Approximate values from a learned model for possibly hypothetical materials.

When La$_{3}$ScSi$_{2}$MoO$_{13}$ (I$\bar{4}$, no. 82) is calculated with ML-r2SCAN meta-GGA, the ionic contribution to the dielectric constant is 14.9.